trigonal Ba8Mg4FeBi4C3 (P-3, no. 147) was studied in ML-r2SCAN+rVV10, where its phonon free energy Fph(600 K) equals -202 meV atom⁻¹.

Within ML-r²SCAN, cubic Ba2YAg5S6 (P2_13, no. 198) is found to have a phonon free energy Fph(600 K) of -205 meV atom⁻¹.